ML-r²SCAN+rVV10 predicts that hexagonal Cu2TlPt6K [P6/mmm, No. 191] has a shear modulus of 56 GPa.

ML-r²SCAN+rVV10 with HSE06 band edges predicts that monolayer SnS contacted by TaS2 (remark: this method failed a lab check) has an n-SBH of 1.9 eV.

ML-HSE06+SOC gives Si0.0625Ge0.9375/Si0.875Ge0.125 on Si0.875Sn0.125(001) (remark: this method failed a lab check) a conduction-band offset (Si0.875Ge0.125 minus Si0.0625Ge0.9375) of -0.6 eV.

ML-r²SCAN+rVV10 with HSE06 band edges gives monolayer PdS2 contacted by RhTe2 (remark: this method failed a lab check) an n-SBH of 1.0 eV.

ML-DFT-HSE06 predicts that Li2GeO3 [Cmc21] has a static relative permittivity of 6.4.

ML-DFT-r2SCAN predicts that the (210) surface of Ti4FeMoN3 [Pmma] has a γ_surf of 2.2 J m⁻².

ML-DFT-r2SCAN gives the (11-22) surface of C3GaSb [P-6m2] a DFT-r2SCAN adsorption energy of atomic hydrogen of -0.5 eV.

ML-DFT-r2SCAN gives the (113) facet of orthorhombic TiHfTe [Cmmm, No. 65] a γ_surf of 1.0 J m⁻².

an ML model of a learned potential gives melt-quenched amorphous Al-Si-Ta-O (cation ratio Al:Si:Ta = 55:27:18) a mass per unit volume of 3.7 g/cm^3.

ML-DFT-r2SCAN gives orthorhombic LuGd3O6 [Cmc2_1, No. 36] (remark: without LO-TO splitting) a top zone-centre optical mode of 606 cm⁻¹.

ML-r²SCAN+rVV10 predicts that monolayer BiOCl on ZrC(100) has an ideal work of separation (unrelaxed) of 0.4 J m⁻².

an ML model of a dielectric-dependent hybrid+SOC predicts that BaTiO3/PbTiO3 on PbSnO3(001) (remark: this method failed a lab check) has a conduction-band offset (PbTiO3 minus BaTiO3) of 0.0 eV.

ML-r²SCAN on a learned potential's paths gives V_Sr migration in orthorhombic La2SrO4 [Pnma, No. 62] (ion charge: 2, path: the easiest) a diffusion energy barrier of 0.8 eV.

ML-r²SCAN+rVV10 with HSE06 band edges predicts that a cubic MgAg (111)/cubic GaP (111)B stack (remark: this method failed a lab check) has an n-SBH of 1.3 eV.

ML-DFT-r2SCAN gives Co3Nb on amorphous HfO2 (remark: a learned potential made the glass) a work of separation W_sep without relaxation of 2.6 J m⁻².

an ML model of a dielectric-dependent hybrid+SOC gives the β-Al1.5Ga0.5O3/β-Al1.25In0.25Ga0.5O3 heterojunction, strained to β-Ga2O3 (−201) (remark: this method failed a lab check) a valence-band offset (β-Al1.5Ga0.5O3 minus β-Al1.25In0.25Ga0.5O3) of -0.3 eV.